Within ML-r2SCAN+rVV10 and r2SCAN, Ba2ZnGaGeSbSe5 in P21/c is found to have an average energy of the polar longitudinal-optic modes of 19.5 meV.
Within ML-r2SCAN, F1 K2 O10 Sc1 Si4 in I4/m is found to have an average energy of the polar longitudinal-optic modes of 66.6 meV.
Mg1 S4 Y2 in Pnma was studied in ML-r2SCAN+rVV10 and r2SCAN, where its average energy of the polar longitudinal-optic modes equals 41.4 meV.
Within ML-r2SCAN+rVV10 and r2SCAN, K2 La1 O1 P1 Sb2 Se7 in P-1 is found to have an average energy of the polar longitudinal-optic modes of 19.7 meV.
Within ML-r2SCAN+rVV10 and r2SCAN, As1 Sc1 Se3 Te1 in P-1 is found to have an average energy of the polar longitudinal-optic modes of 24.1 meV.
ZrNI (zirconium nitride iodide) in Pmmn was studied in ML-r2SCAN+rVV10 and r2SCAN, where its average energy of the polar longitudinal-optic modes equals 53.5 meV.
Within ML-r2SCAN, H7 In1 O7 Sr2 in C2/c is found to have an average energy of the polar longitudinal-optic modes of 50.0 meV.
Within ML-r2SCAN+rVV10 and r2SCAN, KCdCl3 (potassium cadmium trichloride) in Pnma is found to have an average energy of the polar longitudinal-optic modes of 25.9 meV.
Within ML-r2SCAN, Hf1 Se3 Sn1 in R-3 is found to have an average energy of the polar longitudinal-optic modes of 20.3 meV.
Li1 Mg1 N4 W1 Y1 in I-4 was studied in ML-r2SCAN, where its average energy of the polar longitudinal-optic modes equals 68.5 meV.
Be2 C3 N6 Sr1 in P21 was studied in ML-r2SCAN+rVV10 and r2SCAN, where its average energy of the polar longitudinal-optic modes equals 57.9 meV.
Mg3 Na2 O10 Si3 in C2/c was studied in ML-r2SCAN, where its average energy of the polar longitudinal-optic modes equals 70.8 meV.